Surrogate-model predictions (not simulated directly)

formula, space group, theory, remark, result
TaVMo₂, #51, ML-r²SCAN, -, real dielectric function ε_1(633 nm) -3
Ag₁₆CuHg₈Pb₇Se₈S₂₄, #8, ML-r2SCAN+rVV10, -, net magnetization 0.00 μ_B/atom
WSi₂ deposited on β-Ga₂O₃ (010), -, ML-r2SCAN with HSE06 band edges, this method failed a lab check, p-type Schottky barrier height 3.8 eV
Cu₂TaMn₈, #12, ML-r²SCAN, -, interband imaginary permittivity ε″ at 1 eV 41